Machine-learning estimates, not calculations

{"compound": "zinc blende gallium(III) antimonide", "system": "diffusion of Ga-site Hf via Ga vacancies, charge state +1", "method": "estimated DFT-r2SCAN", "migration barrier [eV]": 1.89}
{"compound": "Sc2O3", "space_group": "Ia-3", "system": "Y migration by the interstitial mechanism, bixbyite, charge +3", "method": "ML-predicted DFT-HSE06", "migration barrier [eV]": 2.13}